crystal  method  remark  valence band offset (InP relative to AlAs) [eV]
InP/AlAs heterojunction on a (001) InP substrate  ML-HSE06+SOC  this method failed a lab check  -0.07